Compound & Symmetry & System & Method & Work function Φ [eV] \\
\hline
tetragonal MnRh6Cu(100) surface & #123 & - & ML-DFT-PBEsol & 4.85 \\
orthorhombic TiCoAs(101) surface & #62 & - & ML-DFT-r2SCAN & 3.81 \\
tetragonal Nb2Si(101) surface & #140 & - & ML-DFT-r2SCAN & 3.84 \\
monoclinic Ta6Sc5(20-1) surface & #12 & - & ML-r2SCAN+rVV10 & 3.51 \\
hexagonal Sr2Bi(0001) surface & #187 & - & ML-DFT-r2SCAN & 2.28 \\
Ta3AgSi & C2 & (111) surface & ML-DFT-r2SCAN & 4.11 \\
rhombohedral Na2Al3N4(01-15) surface & #166 & - & ML-DFT-PBEsol & 3.74 \\
orthorhombic PrRu2B2(111) surface & #70 & - & ML-r2SCAN+rVV10 & 3.13 \\
tetragonal InSi3Rh2C5(211) surface & #83 & - & ML-r2SCAN+rVV10 & 4.81 \\
cubic LiIrSn2(331) surface & #225 & - & ML-DFT-r2SCAN & 3.77 \\
tetragonal Ta2Cr3(101) surface & #139 & - & ML-r2SCAN+rVV10 & 4.09 \\
TlGe7 & Fm-3m & (110) surface & ML-DFT-r2SCAN & 4.35 \\
tetragonal Cu6MnWSe8(113) surface & #115 & - & ML-DFT-r2SCAN & 5.20 \\
tetragonal Fe4Ni3Al(112) surface & #139 & - & ML-DFT-r2SCAN & 4.34 \\
hexagonal Er2IrSi3(10-11) surface & #194 & - & ML-DFT-r2SCAN & 3.75 \\
rhombohedral Cr2Hf3Se8(12-32) surface & #166 & - & ML-DFT-r2SCAN & 4.79 \\